Approximate values from a learned model for known or invented materials.

ML-r2SCAN predicts that a single zinc impurity atom in body-centered cubic Ag has a solution energy relative to the elemental solute of -0.08 eV.

ML-r2SCAN gives a single nickel impurity atom in Zr (P6/mmm) a solution energy relative to the elemental solute of 0.53 eV.

ML-r2SCAN predicts that a dilute Pt solute in Ge (Fm-3m) has a solution energy relative to the elemental solute of -0.38 eV.